Values estimated by a neural network for materials that may not exist.

CaCd5P4 [P-3m1]
functional: ML-r²SCAN
highest phonon frequency: 317 cm-1

BaCuYSe3 [Cmcm]
functional: ML-r²SCAN
highest phonon frequency: 223 cm-1

CaCN2 [Pbcm]
functional: ML-r²SCAN
highest phonon frequency: 2216 cm-1

Cs4CdCuF8 [P6_3]
functional: ML-r²SCAN
highest phonon frequency: 468 cm-1

Ca3NiPtO6 [R-3c]
functional: ML-r2SCAN+U
highest phonon frequency: 678 cm-1

Zr3Nb [P4/mmm]
functional: ML-r²SCAN
highest phonon frequency: 193 cm-1

Zn2HgCdSe4 [I-42m]
functional: ML-r2SCAN+rVV10
highest phonon frequency: 228 cm-1

Na3NbO4 [R32]
functional: ML-r²SCAN
highest phonon frequency: 798 cm-1

Na3Mg2RuO6 [C2/m]
functional: ML-r²SCAN
highest phonon frequency: 683 cm-1

SrSb2(SeO3)4 [P2/m]
functional: ML-r²SCAN
highest phonon frequency: 866 cm-1

GdFe2S4 [Immm]
functional: ML-r²SCAN
highest phonon frequency: 377 cm-1

Pr2O3 [Pnma]
functional: ML-r²SCAN
highest phonon frequency: 590 cm-1

Cd4AlPTe4 [P2_1]
functional: ML-r2SCAN+rVV10
highest phonon frequency: 382 cm-1

pekovite (SrSi2B2O8)
functional: ML-r²SCAN
highest phonon frequency: 1276 cm-1

Cu2MnF8 [R3]
functional: ML-r2SCAN+U
highest phonon frequency: 662 cm-1

Sr3NbF10 [Cmcm]
functional: ML-r²SCAN
highest phonon frequency: 587 cm-1

BiPdSbO6 [P312]
functional: ML-r²SCAN
highest phonon frequency: 671 cm-1

Mn2Cr5SbO12 [P-31m]
functional: ML-r²SCAN
highest phonon frequency: 693 cm-1

Mn5Ga6 [C2/m]
functional: ML-r²SCAN
highest phonon frequency: 263 cm-1

La3Y3In3P7O27 [Pm-3]
functional: ML-r²SCAN
highest phonon frequency: 1119 cm-1

Ni5Si2O8Cl2 [P21/c]
functional: ML-r²SCAN
highest phonon frequency: 1061 cm-1

TlGa3I4 [Cmmm]
functional: ML-r2SCAN+rVV10
highest phonon frequency: 143 cm-1

BrCl [R-3m]
functional: ML-r2SCAN+rVV10
highest phonon frequency: 284 cm-1

CsBS2 [R-3c]
functional: ML-r2SCAN+rVV10
highest phonon frequency: 945 cm-1

Na14Sr2O9 [P-3]
functional: ML-r²SCAN
highest phonon frequency: 472 cm-1

Zn4Se3Te [P-43m]
functional: ML-r²SCAN
highest phonon frequency: 236 cm-1

Ag2CdGeSe2S2 [C2]
functional: ML-r²SCAN
highest phonon frequency: 385 cm-1

RbAsSe3 [Pnma]
functional: ML-r2SCAN+rVV10
highest phonon frequency: 303 cm-1

Zr3Zn11 [Immm]
functional: ML-r²SCAN
highest phonon frequency: 260 cm-1

Ra2Nb2O7 [Cmc2_1]
functional: ML-r²SCAN
highest phonon frequency: 875 cm-1

VSe4 [C2/c]
functional: ML-r2SCAN+rVV10
highest phonon frequency: 356 cm-1

ZnSe2O7 [P-1]
functional: ML-r²SCAN
highest phonon frequency: 997 cm-1